* BaSnO3 (100) [Pm-3m] deposited on NaCl (100) [Fm-3m]: ML-r2SCAN+rVV10 (remark: this method failed a lab check) work of separation 1.08 J/m²